Machine-learning estimates for materials that may not exist (not first-principles results):

ML-DFT (r2SCAN) run on SrGe/AlGaN2(000-1) interface finished: interface energy = 1.4 J/m²
ML-DFT (r2SCAN) run on LaSi/GaN(0001) interface finished: interface energy = 0.7 J/m²
ML-DFT (r2SCAN) run on Y5Si3/diamond(001) interface finished: interface energy = 3.5 J/m²
ML-DFT (r2SCAN) run on YSb/InGaP2(001) interface finished: interface energy = 0.0 J/m²
ML-DFT (r2SCAN) run on Re2P/CdZnTe2(001) interface finished: interface energy = 1.5 J/m²
ML-DFT (r2SCAN) run on TiIr/AlGaN2(0001) interface finished: interface energy = 0.3 J/m²
ML-DFT (r2SCAN) run on Ta3Au on BeTe(001) finished: interface energy = 1.2 J/m²
ML-DFT (r2SCAN) run on TaRu/GaN(10-10) interface finished: interface energy = 0.9 J/m²
ML-DFT (r2SCAN) run on Nb5Si3/BeTe(001) interface finished: interface energy = 1.4 J/m²
ML-DFT (r2SCAN) run on HfRh/GaN(0001) interface finished: interface energy = 0.5 J/m²
ML-DFT (r2SCAN) run on PdIn/β-Ga2O3(-201) interface finished: interface energy = 1.2 J/m²
ML-DFT (r2SCAN) run on LaCu2 on AlN(0001) finished: interface energy = 1.4 J/m²